Estimated by a model fitted to DFT

ML-HSE06 gives a nearest-neighbor pair of a Ti atom occupying a Si site and an In_C substitution in 4H-SiC an equilibrium binding energy at the conduction band's bottom of 0.44 eV. surrogate HSE06 gives a Mo_In substitution beside substitutional Lu on the In sublattice in bixbyite In2O3 a binding energy (positive if they attract) (between neutral defects) of 0.05 eV. estimated HSE06 gives the Na_i defect with the N-on-O substitution as its nearest neighbour in monoclinic HfO2 in P21/c an equilibrium binding energy at mid-gap of 0.37 eV. estimated HSE06 predicts that Hf on the Ga sublattice as a nearest neighbour of a single Li interstitial in β-Ga2O3 has a defect-pair binding energy for Hf_Ga(+1) + Li_i(+1) → Hf_Ga–Li_i(+2) of -0.39 eV. ML-HSE06 predicts that the C_O-Li_Al complex in α-Al2O3 has a charge-conserving binding energy for C_O(+6) + Li_Al(-1) → C_O–Li_Al(+5) of 4.95 eV. ML-predicted HSE06 gives the Na_i-O_i pair in alpha-quartz SiO2 an energy lowering upon pairing, Na_i(+1) + O_i(0) → Na_i–O_i(+1) of 0.22 eV. surrogate HSE06 predicts that the Al_Zr-Be_i complex in HfZrO4 in Pc (an ordered alloy) has a complex binding energy, Al_Zr(-1) + Be_i(0) → Al_Zr–Be_i(-1) of 0.55 eV. ML-estimated HSE06 predicts that aluminum substituting for silicon paired with phosphorus replacing an oxygen atom in sinoite (Si2N2O) has a binding energy (attraction positive) for Al_Si(-1) + P_O(+1) → Al_Si–P_O(0) of 0.98 eV. estimated HSE06 gives the Be_Ga-Ta_Ga complex in zinc-blende GaAs a Fermi-level-dependent binding energy at mid-gap of 0.48 eV. ML-predicted HSE06 predicts that a complex of Mn substituting for Mg and a S atom occupying an O site in B1 MgO has a binding energy of the neutral pair of 0.44 eV.